# Predictions of a model fitted to DFT for real and hypothetical materials

Compound, Theory, Remark, Unrelaxed work of separation [J m-2]
"Cd3Tl on a-Al2O3, interfacial oxygen 7 nm⁻²", ML-r²SCAN, a learned potential made the glass, 2.62
NiAu on amorphous SiO2, ML-r²SCAN, a learned potential made the glass, 0.11
W3Pb on a-SiO2, ML-r²SCAN, a learned potential made the glass, 0.17
Be3Ti on a-HfO2, ML-r²SCAN, a learned potential made the glass, 3.49
crystalline AlTa on amorphous ZrO2, ML-r²SCAN, a learned potential made the glass, 3.08
Mg3Mn on a-SiO2, ML-r²SCAN, a learned potential made the glass, 1.10
Cu3Mo on amorphous Al2O3, ML-r²SCAN, a learned potential made the glass, 1.15
IrNi on a-SiO2, ML-r²SCAN, a learned potential made the glass, 0.70
"Ni3Hf on a-HfO2, interfacial oxygen 2 nm⁻²", ML-r²SCAN, a learned potential made the glass, 3.47
"Hf3Ru on a-ZrO2, interfacial oxygen 2 nm⁻²", ML-r²SCAN, a learned potential made the glass, 4.24
"Ag3Ru on a-Al2O3, interfacial oxygen 2 nm⁻²", ML-r²SCAN, a learned potential made the glass, 1.51
crystalline HfTiC2 on amorphous ZrO2, ML-r²SCAN, a learned potential made the glass, 2.05
"largely disordered AgAl on a-ZrO2, interfacial oxygen 7 nm⁻²", ML-r²SCAN, a learned potential made the glass, 4.21
"crystalline IrC on a-HfO2, interfacial oxygen 2 nm⁻²", ML-r²SCAN, a learned potential made the glass, 2.67
crystalline Sc on a-Al2O3, ML-r²SCAN, a learned potential made the glass, 4.69
crystalline HfMg on a-ZrO2, ML-r²SCAN, a learned potential made the glass, 3.73